Estimated by a model fitted to DFT

formula; functional; remark; result
YGe3(010) [Cmcm]/NdSe2(100) [P2_1/c]; surrogate r2SCAN+rVV10; this method failed a lab check: work of separation; work per unit area to separate the interface into two free surfaces 1.45 J/m^2
Cmcm BaPd(010) on Pnma BaCu2Se2(101); surrogate r2SCAN+rVV10; this method failed a lab check: work of separation; work per unit area to separate the interface into two free surfaces 0.95 J/m^2
CsCl(100) [Pm-3m]/CaSnO3(10-14) [R-3]; surrogate r2SCAN+rVV10; -; work per unit area to separate the interface into two free surfaces 0.64 J/m^2
Li(110)/Mo-ended SrMoO3(001) interface; surrogate r2SCAN+rVV10; this method has passed no lab check, and failed one on pairs that react; reversible work per unit area to separate the interface into two free surfaces 1.7 J/m^2